According to ML-DFT (r2SCAN), Y<sub>12</sub>Al<sub>3</sub>Ni<sub>4</sub>Pd<sub>2</sub>Ru<sub>3</sub> (R-3m, #166) has a wavelength (dip in reflectance) of 452 nm. According to ML-DFT (r2SCAN), Ca4Ga9CuAg4Rh4 (Pca21) has a wavelength (dip in reflectance) of 479 nm.